Predictions of a model fitted to DFT for real and hypothetical materials

Calculations on Ba2NiSi2O7 (P-421m) with ML-r2SCAN and HSE06 yield a max. longitudinal piezo coefficient e of 0.1 C m⁻². With ML-r2SCAN+rVV10, we obtain for non-crystalline Al (mass density 3.044 g cm⁻³) (remark: a learned potential made the glass) a mean bond length of 2.32 Å.